Estimates for ideal, clean interfaces

a B2 HoMg(110)/orthorhombic Ti3B4(001) junction was studied in surrogate r2SCAN+rVV10, where its work of separation equals 2.4 J/m².
a tetragonal K2PtCl4(111)/orthorhombic MgGeN2(100) junction was studied in surrogate r2SCAN+rVV10, where its work of separation equals 0.7 J/m².
a L21 Co2MnSn(100)/orthorhombic NbB(010) junction was studied in surrogate r2SCAN+rVV10, where its work of separation equals 5.2 J/m².
Within surrogate r2SCAN+rVV10, a hexagonal ScAl3C3(0001)/orthorhombic BaPdS2(010) junction is found to have a work of separation of 2 J/m².
Within surrogate r2SCAN+rVV10, a tetragonal CoPt(001)/tetragonal K2PtCl4(001) junction (remark: this method failed a lab check: work of separation) is found to have a work of separation of 0.2 J/m².
a tetragonal Hf3Te2(001)/hexagonal Tm(0001) junction was studied in surrogate r2SCAN+rVV10, where its work of separation equals 1.7 J/m².
Within surrogate r2SCAN+rVV10, an orthorhombic Cu3Sn(100)/D022 NbGa3(101) junction is found to have a work of separation of 2.7 J/m².
Within surrogate r2SCAN+rVV10, a cubic CaF2(111)/tetragonal AgTcO4(101) junction is found to have a work of separation of 0.5 J/m².
Ni(001)/ScB2(10−11) was studied in surrogate r2SCAN+rVV10 (remark: this method has passed no lab check, and failed one on pairs that react), where its work of separation equals 4.2 J/m².
Within surrogate r2SCAN+rVV10, a hexagonal Mo2GaC(0001)/cubic LuRh2(110) junction is found to have a work of separation of 4.7 J/m².
Within surrogate r2SCAN+rVV10, a hexagonal YCu5(0001)/cubic AcH2(111) junction is found to have a work of separation of 1.9 J/m².
I41/amd YPO4(110) on Pnma SrCaGe(100) was studied in surrogate r2SCAN+rVV10, where its work of separation equals 0.7 J/m².